La0.61Ti0.32Y0.07O1.66 glass was studied in ML-r²SCAN with HSE06's shift (remark: a learned potential made the glass; this method failed a lab check), where its estimated Tauc bandgap E_g equals 4.69 eV.
Within ML-DFT-r2SCAN, Al3Ru on amorphous ZrO2 (remark: a learned potential made the glass; this method failed a lab check) is found to have an EWF of 3.63 eV.
HgAlSbTe [R3m] (calculated at 300 K) was studied in ML-r²SCAN+rVV10, where its lattice thermal conductivity κ_pure of isotopically pure material equals 1.80 W/m·K.
Within ML-r²SCAN+rVV10, the (010) surface of RbCeCuTe3 [Cmcm] is found to have an IP of 3.07 eV.
Within ML-r²SCAN+rVV10, a Rh (100) contact to 1L-MoS2 is found to have an unrelaxed separation energy per unit area of 1.91 J/m2.
Within ML-r²SCAN+D3, Ga36Se8Si5Te51 glass (remark: a learned potential made the glass) is found to have an estimated E_g excluding tail states of 1.39 eV.
Within ML-DFT-HSE06, N on O's site in LuY3O6 [C2] (remark: further charges may be stable) is found to have a (0/-) charge transition level above the VBM of 2.42 eV.
Within ML-r²SCAN on a learned potential's paths, Mg vacancy hopping in MgP2 [P43212] (ion charge: 2, path: the easiest) is found to have a migration barrier E_m of 0.73 eV.
Within ML-DFT-r2SCAN, MgZrSnPt2S7 [Imma] is found to have a shear modulus G of 25.3 GPa.
A (105)-oriented surface of CaNiSn3 [I4mm] was studied in ML-DFT-r2SCAN, where its work function Φ equals 3.92 eV.
the rhombohedral RbDyO2 (10-14)/cubic TiN (100) interface was studied in ML-r²SCAN+rVV10 (remark: this method failed a lab check), where its interface separation energy equals 0.89 J/m2.
The (010) surface of MgZn2Se3 [Cc] (from the bulk band edges) was studied in ML-DFT-HSE06, where its IP equals 6.50 eV.